None of the values below was calculated or measured; each is a machine-learned estimate of what the named method would yield. Some random noise has been added.

ML-estimated r2SCAN | Sn substituting for Si in the interfacial region of ScGe/Si(001) (remark: an idealized interface) | energy of segregation (dopant at the optimal interface site minus dopant in the semiconductor) | -0.7 eV
ML-estimated HSE06 | a complex of Sr on the B sublattice and the W interstitial at nearest-neighbour separation in BN (F-43m) | binding energy (separated minus paired, all defects neutral) | 5.9 eV
For a defect pair in monolayer WS2 with substitutional Sb on the W site next to Ru on the W sublattice, we find the ML-estimated HSE06 neutral complex binding energy to be 1.2 eV.
The ML-estimated HSE06 data give the attachment energy (one extra neutral interstitial joining a neutral cluster, positive if bound) for a single Zr interstitial trapped by a vacancy decorated with two Al on adjacent substitutional sites in Ge (Fd-3m) as about 2.31 eV.
The ML-estimated r2SCAN value of the interface segregation energy (referenced to the dopant inside the semiconductor, negative if the best interface site attracts it) for an interstitial Fe atom in the interfacial region of PdCoO2/Si(111) (remark: an idealized interface) is -0.45 eV.
Question: For WSi2(001) (molybdenum disilicide structure) coated with TiN(001), with Mg impurities at 9.7e14 cm⁻² at the boundary (remark: not checked against measurements), what is the work of separation (relaxed, with the impurity staying on whichever surface gives the lower energy) in ML-estimated r2SCAN? Answer: about 0.8 J/m2.
ML-estimated r2SCAN | an interface holding 13.2 atoms of H per square nanometre between Nb(110) and zircon-type HfSiO4(101) (remark: not checked against measurements) | work of separation | 0.50 J/m2
